Surrogate-model predictions

| Formula | Method | Remark | Work of separation [J/m^2] |
|---|---|---|---|
| cubic ScAl3 (100) on an orthorhombic RuGa2 (001) substrate | ML-predicted r²SCAN+rVV10 | this method failed a lab check: work of separation | 3 |
| Au(001) on C-ended Ti3AlC(001) (antiperovskite structure) | ML-predicted r²SCAN+rVV10 | this method has passed no lab check, and failed one on pairs that react | 2.7 |
| hexagonal Ti3Se4 (10-10) on a face-centered cubic Au (110) substrate | ML-predicted r²SCAN+rVV10 | - | 1.6 |
| tetragonal SrMoO4 (001) on a tetragonal Ba3SiO5 (001) substrate | ML-predicted r²SCAN+rVV10 | - | 0.7 |
| Fm-3m PbS(100) on C2/m Ga4GeO8(20-1) | ML-predicted r²SCAN+rVV10 | - | 0.4 |
| cubic Cu3Au (111) on a cubic LuMg (100) substrate | ML-predicted r²SCAN+rVV10 | - | 3.3 |
| C2/m Sr2Ru3O10(10-1) on P4/nmm PbClF(001) | ML-predicted r²SCAN+rVV10 | this method failed a lab check: work of separation | 0.5 |
| Pm-3m HoHg(100) on Fm-3m LaMg3(110) | ML-predicted r²SCAN+rVV10 | - | 2.1 |
| monoclinic CoGe (110) on a hexagonal AuSn (10-11) substrate | ML-predicted r²SCAN+rVV10 | - | 2.2 |
| hexagonal Sc5Ge3 (10-10) on an anti-ThCr2Si2-type Gd2BiO2 (001) substrate | ML-predicted r²SCAN+rVV10 | - | 2.3 |
| cubic SnF3 (110) on a cubic SnTe (110) substrate | ML-predicted r²SCAN+rVV10 | - | 0.4 |
| orthorhombic SrSn (010) on an α-Ti3SiC2 (0001) substrate | ML-predicted r²SCAN+rVV10 | - | 1.8 |
| Al3Sc(111) on NiSi(111) (MnP structure) | ML-predicted r²SCAN+rVV10 | this method has passed no lab check, and failed one on pairs that react | 2.8 |
| hexagonal K3P (10-10) on a wolframite-type NiWO4 (120) substrate | ML-predicted r²SCAN+rVV10 | - | 1.1 |
| 413 MAX phase AlTi4N3 (0001) on a monoclinic SrNb2O6 (010) substrate | ML-predicted r²SCAN+rVV10 | this method failed a lab check: work of separation | 2.7 |
| cubic Rb2O (100) on a kesterite-type Cu2ZnSnS4 (100) substrate | ML-predicted r²SCAN+rVV10 | - | 0.7 |